Surrogate-model predictions

compound; space group; system; method; remark; result
zinc-blende ZnSe; F-43m; Ag on Zn's site next to Ca on Zn's site; estimated DFT-HSE06; shallow levels aren't counted; transition level above valence band (0/-1) 0.46 eV
alpha-quartz GeO₂; -; Ca substitutional on Ge adjacent to a F substitutional on O; surrogate DFT-HSE06; shallow levels aren't counted; transition level below conduction band (+2/+1) 5.06 eV
GaN; -; Zrᵢ diffusion, net charge +4; ML-DFT-r2SCAN; -; migration barrier 1.76 eV
cubic Y₂O₃; -; N substitutional on O adjacent to an interstitial Fe atom; ML-DFT-HSE06; shallow levels aren't counted; transition level below conduction band (+7/+5) 5.17 eV
monoclinic HfO₂; -; B substitutional on Hf adjacent to a Br substitutional on O; surrogate DFT-HSE06; shallow levels aren't counted; transition level above valence band (+4/+2) 0.65 eV
zinc-blende GaAs; F-43m; C on As's site next to Nb on Ga's site; estimated DFT-HSE06; -; binding energy (positive if they attract) (Fermi level at the conduction band's bottom) 0.08 eV
cubic Sc2O3; Ia-3; interstitial Be next to interstitial Li; surrogate DFT-HSE06; -; binding energy (positive if they attract) (Be_i(+2) + Li_i(+1) → Be_i–Li_i(+3)) -0.35 eV
A-La₂O₃; -; Cl substitutional on O adjacent to an interstitial H atom; ML-predicted DFT-HSE06; shallow levels aren't counted; transition level above valence band (+4/+2) 0.37 eV
monoclinic ZrO2; P21/c; interstitial C next to interstitial N; surrogate DFT-HSE06; shallow levels aren't counted; transition level above valence band (+6/+5) 1.07 eV
MgO; -; vacant Mg site adjacent to an interstitial Ni atom; estimated DFT-HSE06; shallow levels aren't counted; transition level above valence band (+2/+1) 0.43 eV
CuAu-I ordered InGaAs2; P-4m2; Ba on Ga's site next to interstitial H, an ordered alloy; surrogate DFT-HSE06; -; binding energy (positive if they attract) (Ba_Ga(-1) + H_i(+1) → Ba_Ga–H_i(0)) 0.73 eV
bixbyite In₂O₃; Ia3̄, cubic; Al substitutional on In adjacent to a Mo substitutional on In; estimated DFT-HSE06; shallow levels aren't counted; transition level below conduction band (+2/+1) 0.17 eV
CdTe; F-43m; P migration by the interstitial mechanism, zinc-blende, charge +1; surrogate DFT-r2SCAN; -; migration barrier 0.58 eV
β-Si₃N₄; -; Ti substitutional on Si adjacent to an interstitial C atom; ML-estimated DFT-HSE06; shallow levels aren't counted; transition level above valence band (-2/-3) 5.27 eV
HfSiO4; I41/amd; Fe on Hf's site next to Na on Hf's site; ML-estimated DFT-HSE06; -; binding energy (positive if they attract) (between neutral defects) 0.77 eV
sinoite (Si₂N₂O); -; nitrogen divacancy; surrogate DFT-HSE06; -; binding energy (positive if they attract) (between neutral defects) 1.53 eV